Estimates, from a fitted model

# ML-estimated formation enthalpy [eV/atom]; ML-estimated thermal conductivity [W/(cm K)]; ML-estimated volume per atom [Å³]
NdO2 [Fm-3m]: -3.19, 0.056, 13.73
FeBr: -0.57, 0.0300, 22.2
PrCd3: -0.36, 0.246, 24.3
K3GaSiH10: -0.22, 0.0131, 13.95
Pr2Mg5: -0.16, 0.174, 26.4
Cu2Gd2O5: -2.46, 0.0301, 13.10
Ta7Co6: -0.23, 0.089, 14.27
CoO4V: -1.88, 0.058, 11.34
Si2Ni5: -0.47, 0.201, 10.99
H2Ir: 0.09, 0.371, 7.40
MgSb: -0.37, 0.0290, 27.2
LaNiI5: -1.08, 0.0063, 36.9
BaI2(H2O)6 [C2/m, #12]: -1.18, 0.0121, 13.38
Cr0.67S1.9O0.1: -0.65, 0.0344, 18.37
Cu4Ni: 0.00, 1.84, 11.55
InO2: -1.53, 0.130, 11.99
NiF3: -1.85, 0.0445, 11.01
Ho10Se19: -1.77, 0.122, 22.6
NaFe2BiO5: -1.62, 0.0320, 12.52
GdV2 [Fd-3m, #227]: 0.02, 0.107, 19.18
Al17Sc2: -0.22, 0.56, 17.25
DyAu3Al9: -0.42, 0.285, 17.80
BaAl: -0.25, 0.066, 34.4
YRu2: -0.26, 0.138, 17.71